These calculated values have been blurred a little, so none is exact

Crystal & Space group & Case & Theory & Result \\
\hline
monoclinic HfO2 & P21/c & Ti on Hf's site next to interstitial Li & approximate HSE06 & transition level above valence band (+1/0) 3.13 eV \\
monoclinic ordered Hf$_{0.5}$Zr$_{0.5}$O$_2$ & Pc & pair made of a La dopant on a Hf site and a Ta dopant on a Hf site (La$_\text{Hf}$–Ta$_\text{Hf}$), alloy in an ordered configuration & approximate HSE06 & binding energy (positive if they attract) (Fermi level at mid-gap) 0.2 eV \\